Properties predicted by machine learning (not simulated directly)

monoclinic CaTa$_2$Ti$_2$C$_9$ (C2/m) was studied in ML-DFT (PBEsol), where its electrical resistivity at 300 K equals 41 μΩ·cm. rhombohedral CuAs$_3$Ru$_4$Pt$_2$ (R$\bar{3}$) was studied in ML-DFT (r2SCAN), where its electrical resistivity at 300 K equals 45 μΩ·cm. Co2TiGa (Fm-3m) was studied in ML-DFT (PBEsol), where its electrical resistivity at 300 K equals 13 μΩ·cm. Within ML-DFT (r2SCAN), tetragonal La$_2$Al$_{14}$Tl$_2$Ga$_4$Pt$_3$ (P4/mmm) is found to have an electrical resistivity at 300 K of 22 μΩ·cm. Within ML-DFT (r2SCAN), orthorhombic Sr$_2$AgIn$_5$ (Cmcm) is found to have an electrical resistivity at 300 K of 43 μΩ·cm. rhombohedral CaMgN (R$\bar{3}$m) was studied in ML-DFT (r2SCAN), where its electrical resistivity at 300 K equals 10 μΩ·cm. rhombohedral PuHf$_2$Ge$_3$Se$_3$ (R3m) was studied in ML-PBEsol with spin–orbit coupling, where its electrical resistivity at 300 K equals 47 μΩ·cm. Within ML-DFT (r2SCAN), CaB4In2 (I4/mmm) is found to have an electrical resistivity at 300 K of 16 μΩ·cm. cubic ScPt$_2$In (Fm$\bar{3}$m) was studied in ML-DFT (r2SCAN), where its electrical resistivity at 300 K equals 18 μΩ·cm. hexagonal CaNb$_2$Cu$_2$Ag (P$\bar{6}$m2) was studied in ML-DFT (r2SCAN), where its electrical resistivity at 300 K equals 33 μΩ·cm. orthorhombic CaMg (Cmcm) was studied in ML-PBEsol with spin–orbit coupling, where its electrical resistivity at 300 K equals 13 μΩ·cm. Ti6Nb3Pd (P21/m) was studied in ML-DFT (r2SCAN), where its electrical resistivity at 300 K equals 159 μΩ·cm.